Calculated results with some random noise added

Crystal & Symmetry & Case & Method & Acceptor ionization energy (-/0) [eV] \\
\hline
3C-SiC & F-43m & O on C's site next to a vacancy of Si & approximate HSE & 1.97 \\